Estimated by a model fitted to DFT

Within ML-predicted r2SCAN+rVV10, CoCr2O4(100)/GaSb(100) is found to have a work of separation of 1.67 J/m².
Within ML-predicted r2SCAN+rVV10, Nb4AlC3(0001)/CuGaS2(101) (remark: this method failed a lab check: work of separation) is found to have a work of separation of 2.56 J/m².